Estimates for ideal, clean interfaces

| formula | method | remark | W<sub>sep</sub> [J/m²] |
|---|---|---|---|
| Ce(001) on Nb-ended NbB2(0001) (aluminium diboride structure) | ML-estimated r²SCAN+rVV10 | this method has passed no lab check, and failed one on pairs that react | 3.37 |
| ThIr<sub>5</sub>(0001) (P6/mmm) with a Tl(0001) (P6<sub>3</sub>/mmc) overlayer | ML-estimated r²SCAN+rVV10 | - | 2.63 |